3C-SiC–Ga0.9Nb0.1O1.6 interface by ML-r2SCAN with hybrid band edges (remark: a learned potential made the glass; this method failed a lab check) → conduction band discontinuity (Ga0.9Nb0.1O1.6 relative to 3C-SiC) 0.20 eV
Mg5TeS4 (I4/mmm), Cd on Mg's site by ML-DFT-HSE06 (remark: further charges may be stable) → (-1/0) level relative to the valence band maximum 2.41 eV